| Formula | Space group | Case | Method | Remark | Result |
|---|---|---|---|---|---|
| film of RbTbS2(10-14) on SnSb2Te4(0001) | - | - | ML-r²SCAN+rVV10 | this method failed a lab check | work of separation 0.32 J/m² |
| Zn0.125Cd0.1875Mg0.6875Se/MgTe0.5S0.5 heterojunction, pseudomorphic on InP(001) | - | - | ML-HSE06 with spin–orbit coupling | this method failed a lab check | electron barrier from the first layer into the second 0.67 eV |
| ordered Mg0.125Zn0.875O | #156 | point defect H_i | ML-r²SCAN with HSE06 band edges | further charges may be stable | transition level above valence band (+1/0) 2.78 eV |
| AgAl3O | #140 | - | ML-DFT-HSE06 | - | predicted band gap 0.00 eV |
| Al2BeP4Sn | #82 | - | ML-DFT-r2SCAN | - | shear modulus 54 GPa |
| amorphous titanium lanthanum hafnium oxide (La/(Ti+La+Hf) = 0.25, Hf/(Ti+La+Hf) = 0.22) | - | - | ML-r²SCAN+rVV10 | a learned potential made the glass | formation energy -3.57 eV/atom |
| As4AuLa2Pd3(112) surface | #115 | - | ML-DFT-r2SCAN | - | surface energy 0.80 J/m² |
| CuF6Ru | #2 | - | ML-DFT-r2SCAN | - | hole mass 5.5 m_e |
| B2Mg2O5 | #2 | point defect Te_Mg | ML-r²SCAN with HSE06 band edges | further charges may be stable | transition level above valence band (0/-1) 4.92 eV |
| stack with a mixed oxide of vanadium (75%) and niobium (25%) between amorphous SiO2 and amorphous HfO2 | - | - | ML-DFT-r2SCAN | a learned potential made the glass; this method failed a lab check; the HfO2 is largely crystalline | threshold shift -0.245 V |
| Ga2Ti | #164 | - | ML-optB86b-vdW | - | predicted band gap 0.00 eV |
| KNbO3/BiGaO3 heterojunction, pseudomorphic on LaScO3(001) | - | - | an ML model of a dielectric-dependent hybrid with spin–orbit coupling | this method failed a lab check | electron barrier from the first layer into the second 0.79 eV |
| ScNiGa2 on InAlP2(110) | - | - | ML-DFT-r2SCAN | - | interface energy 0.36 J/m² |
| Cs2CuF6Mn | #129 | - | ML-r²SCAN+U+rVV10 | - | hole mass 1.48 m_e |
| SrF2(110)/KBiS2(11-20) interface | - | - | ML-r²SCAN+rVV10 with HSE06 band edges | - | valence offset (film less substrate) -4.36 eV |
| IrLa4Ru | #15 | - | ML-DFT-r2SCAN | - | energy of formation -0.46 eV per atom |
| La2Ge7Ga12 | P-6 | (21-31) surface | ML-RPBE | - | adsorption energy of N by RPBE 0.05 eV |
| FeO7Ra3Sb(010) surface | #63 | - | ML-r²SCAN+U | - | ionization potential 3.09 eV |
| Mn2NNaS | #144 | - | ML-DFT-HSE06 | - | predicted band gap 1.72 eV |
| a-As-Te-B (35 at.% Te and 18 at.% B, balance As) | - | - | ML-r²SCAN+rVV10 | a learned potential made the glass | formation energy 0.07 eV/atom |
| a-SiO2/a-HfO2 heterostructure with a ternary oxide interlayer of 50 cation% Sr and 50 cation% Sn at a cation sheet density of 3.6×10¹⁴ cm⁻² | - | - | ML-DFT-r2SCAN | a learned potential made the glass; this method failed a lab check; the HfO2 is largely crystalline | threshold shift -0.636 V |
| ordered Zr0.9375Ti0.0625Sn | #8 | - | ML-DFT-r2SCAN | - | energy of formation -0.51 eV per atom |
| IrSi/AlP(001) metal-semiconductor junction | - | - | ML-DFT-r2SCAN | - | interface energy 1.38 J/m² |
| MgCo2Te2S8 | C2/c | - | ML-DFT-r2SCAN | - | mean lattice thermal conductivity with one isotope of each element at 300 K by the Boltzmann equation in r2SCAN 2.46 W/(m K) |
| W3Si on amorphous HfSiO4 | - | - | ML-DFT-r2SCAN | a learned potential made the glass | unrelaxed work of separation 1.15 J/m² |
| Cr2Mo | #227 | - | ML-r²SCAN, quasi-harmonic to first order | - | mean linear thermal expansion at 300 K by r2SCAN 5.5 10⁻⁶/K |
| NbZn3/6H-SiC(0001) metal-semiconductor junction | - | - | ML-DFT-r2SCAN | - | interface energy 1.73 J/m² |
| P3Rb5Sn | #14 | temperature: 300 | ML-r²SCAN+rVV10 | - | mean lattice thermal conductivity with one isotope of each element at 300 K by the Boltzmann equation in r2SCAN 0.39 W/(m K) |
| As2BaCrO8 | #12 | - | ML-r²SCAN+U+rVV10 | - | shear modulus 41.2 GPa |
| AlCsHg2Te4 | #152 | Cs vacancy migration, ion charge: 2, path: the easiest | ML-HSE06 on a learned potential's paths | - | migration barrier 0.72 eV |
| Pm-3m ScRh3(111) on Pca21 Bi2MoO6(110) | - | - | ML-r²SCAN+rVV10 with HSE06 band edges | this method failed a lab check | electron barrier 0.22 eV |
| ordered Si0.5Ge0.5(100) surface | #216 | - | an ML model of the study of adsorption in HSE06+D4 (starting from r²SCAN's structures) | - | adsorption energy of O by HSE06+D4 -1.17 eV |